Machine-learning estimates, not calculations

At the ML-HSE level, the carbon-chromium pair (C$_\text{O}$–Cr$_\text{i}$) in monoclinic hafnium oxide shows an association energy for C$_\text{O}^{•••}$ + Cr$_\text{i}^{•}$ -> (C$_\text{O}$–Cr$_\text{i}$)$^{••••}$ (positive if bound) of 0.52 eV.
According to estimated HSE, K on Zr's site next to a vacancy of Hf in HfZrO4 (space group Pc) (an ordered alloy) has an association energy for K$_\text{Zr}$′ + Va$_\text{Hf}^{×}$ -> (K$_\text{Zr}$–Va$_\text{Hf}$)′ (positive if bound) of 2.25 eV.
At the ML-HSE level, interstitial Be next to interstitial Co in beta-Ga2O3 (space group C2/m) shows an association energy for Be$_\text{i}^{••}$ + Co$_\text{i}^{•}$ -> (Be$_\text{i}$–Co$_\text{i}$)$^{•••}$ (positive if bound) of -0.64 eV.
According to ML-HSE, the boron-oxygen pair (B$_\text{Al}$–O$_\text{N}$) in wurtzite aluminum nitride has an association energy for E$_F$ = E$_v$ + E$_g$/2 (positive if bound) of 0.73 eV.